Values estimated by a neural network for possibly hypothetical materials (not calculations):

Within ML-r²SCAN+rVV10, Si14H10Cl3IO4 in No. 5 is found to have a hole mass of 2.6 m_e.
Within ML-r²SCAN+rVV10, pyroxene-type BiGaO3 (001) on top of WC-type MoP (10-10) (remark: this method failed a lab check) is found to have a work of separation of 1.1 J/m².
Within ML-r²SCAN+rVV10, InErSe3 in I41/amd (temperature: 300) is found to have a mean lattice thermal conductivity with one isotope of each element at 300 K by the Boltzmann equation in r2SCAN of 1.9 W/(m K).
Within ML-r²SCAN with HSE06 band edges, a vanadium atom occupying a Cu lattice site in CuGePS in No. 160 (at the chemical potential limit most favorable to the defect) (remark: further charges may be stable) is found to have a formation energy with Fermi level in mid gap of 2.0 eV.
Within ML-HSE06 with spin-orbit coupling where it matters, SrPbSe2 (strontium lead selenide) in No. 166 is found to have a mean electron effective mass of 0.24 electron masses.
Within ML-DFT (r2SCAN), Ac3Ta2CoSi8 (actinium tantalum cobalt silicide) in No. 160 is found to have a predicted band gap of 0.0 eV.
the Pt2PTe2 bilayer was studied in ML-r²SCAN+rVV10 (remark: this method failed a lab check), where its work of separation equals 0.40 J/m².
Within ML-DFT (r2SCAN), AlZn4Bi2Sb (aluminum zinc bismuth antimonide) in No. 139 is found to have a bulk modulus of 55 GPa.
Within ML-r²SCAN+rVV10, Ge3Zr9N4 in No. 216 is found to have a bulk modulus of 167 GPa.
HfSe (hafnium selenide) in No. 225 was studied in ML-DFT (PBEsol), where its resistivity at 300 K equals 44 μΩ cm.
Within ML-DFT (r2SCAN), crystalline Ca on amorphous SiO2 (remark: a learned potential made the glass; this method failed a lab check) is found to have an effective work function of 2.9 eV.
Within ML-r²SCAN+rVV10, bilayer PtI4 (remark: this method failed a lab check) is found to have a work of separation of 0.27 J/m².
A Sb vacancy in TmPtSb (thulium platinum antimonide) in No. 216 was studied in ML-r²SCAN with HSE06 band edges (remark: further charges may be stable; 4f levels left out), where its transition level above valence band (0/-1) equals 0.4 eV.
the NbC (100)–monolayer TiS3 interface was studied in ML-r²SCAN+rVV10, where its unrelaxed work of separation equals 0.8 J/m².
cubic BaNbO3 (110) deposited on rock-salt MgO (100) was studied in ML-r²SCAN+rVV10 with HSE06 band edges (remark: this method failed a lab check), where its electron barrier equals 2.9 eV.
F-43m SiC(110) on Pnma SrIn2O4(001) was studied in ML-r²SCAN+rVV10 with HSE06 band edges, where its valence offset (film less substrate) equals 1.9 eV.
The (101) face of Mn5Ge3 (manganese germanide) in No. 140 was studied in ML-DFT (r2SCAN), where its work function equals 4.3 eV.
Within ML-DFT (r2SCAN), Ti3Zn3Mo2Ir4Pd12 in No. 156 is found to have a plasma frequency of 2.8 eV.
Ca3(BO3)2 in No. 58 was studied in ML-DFT (r2SCAN), where its hole mass equals 2.8 m_e.
Within ML-DFT (r2SCAN), TmPO4 in No. 69 is found to have an electronic permittivity by r2SCAN of 3.1.
intermetallic RhPdIn2 in No. 10 was studied in ML-optB88-vdW, where its predicted band gap equals 0.0 eV.
delafossite PtCoO2 (01-12) on top of hexagonal Mg (10-10), coincidence cell 2 was studied in ML-r²SCAN+rVV10 (remark: this method failed a lab check), where its work of separation equals 2.5 J/m².
Zn3Te8As2P3Se16 in No. 12 was studied in ML-r²SCAN+rVV10, where its predicted band gap equals 0.1 eV.
Within ML-DFT (r2SCAN), intermetallic ZnKBi2 in No. 122 is found to have a predicted band gap of 0.0 eV.
Y migration by the vacancy mechanism in Y3Mn2Al2 in P-1 (path: the easiest) was studied in ML-r²SCAN on a learned potential's paths, where its migration barrier equals 0.8 eV.
the Au (100)–monolayer GeS interface was studied in ML-r²SCAN+rVV10, where its unrelaxed work of separation equals 1.0 J/m².
Within ML-r²SCAN+rVV10 with HSE06 band edges, trigonal Ag2F (01-11) deposited on orthorhombic LaScO3 (100) (remark: this method failed a lab check) is found to have an electron barrier of 3.5 eV.
Within ML-r²SCAN+rVV10, C28H20As2 in No. 2 is found to have a predicted band gap of 2.8 eV.
Within ML-r²SCAN with HSE06 band edges, YCu5 on SiGe (110) (remark: this method failed a lab check) is found to have an electron barrier of 0.6 eV.
Fm-3m PbSe(111) on Fdd2 Au2O3(010) was studied in ML-r²SCAN+rVV10 (remark: this method failed a lab check), where its work of separation equals 1.8 J/m².
Within ML-DFT (r2SCAN), amorphous La0.62Ga0.38O1.072N0.285 (remark: a learned potential made the glass) is found to have a predicted gap with tail states of 2.8 eV.
Within ML-r²SCAN+D3, amorphous Ga46Se54 (remark: a learned potential made the glass) is found to have a formation energy of -0.6 eV/atom.